Machine-learning estimates, not calculations

ML-predicted r²SCAN+rVV10 run on I41/a SrAu2O4(110) on F-43m AlAs(110) finished: work of interfacial separation = 2.5 J/m^2
ML-predicted r²SCAN+rVV10 run on bcc molybdenum(100)/zinc-blende beryllium telluride (110) (remark: this method failed a lab check: work of separation) finished: work of interfacial separation = 2.3 J/m^2
ML-predicted r²SCAN+rVV10 run on P-3m1 PtTe2(0001) on P63mc AlN(11-20) (remark: this method failed a lab check: work of separation) finished: work of interfacial separation = 0.6 J/m^2
ML-predicted r²SCAN+rVV10 run on R-3m Ba2NF(10-14) on P-43m Cu3NbS4(100) finished: work of interfacial separation = 1.4 J/m^2
ML-predicted r²SCAN+rVV10 run on hexagonal molybdenum mononitride (10-10)/cubic silver phosphate (110) (remark: this method failed a lab check: work of separation) finished: work of interfacial separation = 1.8 J/m^2
ML-predicted r²SCAN+rVV10 run on β-ThCl4(001)/tetragonal strontium orthotitanate (001) finished: work of interfacial separation = 0.8 J/m^2
ML-predicted r²SCAN+rVV10 run on cubic vanadium nitride (100)/β-PbF2(111) (remark: this method failed a lab check: work of separation) finished: work of interfacial separation = 0.8 J/m^2
ML-predicted r²SCAN+rVV10 run on FeB-type zirconium monogermanide (001)/trigonal CaZn2P2(0001) (remark: this method failed a lab check: work of separation) finished: work of interfacial separation = 1.7 J/m^2
ML-predicted r²SCAN+rVV10 run on L12 ThRh3(111)/MAX-phase Zr2InN(0001) finished: work of interfacial separation = 4.4 J/m^2
ML-predicted r²SCAN+rVV10 run on monoclinic manganese phosphorus trisulfide (001)/cubic lead selenide (100) finished: work of interfacial separation = 0.3 J/m^2
ML-predicted r²SCAN+rVV10 run on cubic lanthanum monosulfide (100)/trirutile magnesium tantalate (100) (remark: this method failed a lab check: work of separation) finished: work of interfacial separation = 1.1 J/m^2
ML-predicted r²SCAN+rVV10 run on hcp osmium(10-11)/tetragonal niobium arsenide (103) finished: work of interfacial separation = 3.9 J/m^2